## scandium(III) sulfide (Fddd)
ML-r²SCAN results
εs: 19.0

## Ba3HgTiWO9 (P3m1)
ML-r²SCANh results
εs: 46.8

## Cd4(Te2S6)3 (C2/m)
ML-r²SCAN and r²SCAN+rVV10 results
εs: 41.1

## SbO(AsO4) (C2/c)
ML-r²SCAN results
εs: 7.9

## Ag2BeSnSe2S2 (C2)
ML-r²SCAN and r²SCAN+rVV10 results
εs: 10.2

## Cu2HfF8 (I222)
ML-r²SCAN and HSE06 results
εs: 6.9

## Pd6Ga2O9 (F222)
ML-r²SCANh results
εs: 10.1

## Ti2Sn2BiBrO8 (Cmcm)
ML-r²SCAN+rVV10 and HSE06 results
εs: 28.2